tetragonal PtOsYGe₂ (P4/nmm) was studied in ML-r²SCAN, where its ρ_calc equals 11.4 g/cm3. Within ML-r2SCAN+U, Zn2CrF6 (Pnnm) is found to have an inverse volume compressibility of 62 GPa. rhombohedral Ga₁₂SrSc₃ (R3̄) was studied in ML-r²SCAN, where its electronic DOS at the Fermi energy equals 0.354 per eV per atom. monoclinic Ba₆Te₂Se₃S (C2/m) was studied in ML-r2SCAN+rVV10 and r2SCAN, where its integrated molar absorption coefficient of the strongest IR band equals 496 km/mol. Mg6In2Ga (P-62m) was studied in ML-r²SCAN, where its ε_2 at 1 eV excluding the intraband (Drude) term equals 32.9. Within ML-r²SCAN, rhombohedral CaGeI (R3̄m) is found to have a phonon free energy F_ph(100 K) of 17.5 meV per atom. Within ML-r²SCAN, rhombohedral AgCu₅Zn₂GeB₃ (R3̄m) is found to have a cohesive energy (E_coh) of 3.86 eV per atom. Within ML-r2SCAN+rVV10, triclinic In₂B₂Sb₂AsP (P1̄) is found to have a largest phonon DOS gap of 180 cm⁻¹. Within ML-MS2, hexagonal Cu₅Mn₅Ca₂ (P6/mmm) is found to have a volume per atom of 16.0 Å³ per atom. Within ML-r2SCAN+rVV10, Pm-3m SrZrO3(110) on Fd-3m Ge(111) is found to have a shortest distance across the interface of 1.86 angstrom. BaBiBSe4 (C2/m) was studied in ML-r²SCAN, where its hole DOS mass m_dh equals 1.34 mₑ. Na10Hg3Cd2Ge5S20 (C2) was studied in ML-r²SCAN, where its Young's modulus of elasticity equals 32.8 GPa. Within ML-r²SCAN, monoclinic OsCsC₃O₃Cl₃ (P2₁/c) (at 300 kelvin) is found to have a heat-capacity-weighted mean anharmonic linewidth relative to frequency (%) of 7.08. La2Nb2O7Br2 (P42/m) was studied in ML-r²SCAN, where its predicted hydrostatic deformation potential of the lowest direct gap (dE/d ln V) equals -1.44 eV. Within ML-r²SCAN, tetragonal RhPt₂La₃Ca₃ (P4/mbm) is found to have a lowest Drude plasma frequency of 2.16 eV. orthorhombic SrPd₂P₂O₈ (Fddd) was studied in ML-r2SCAN+SOC, where its spin splitting Δ_CB equals 0.0 meV.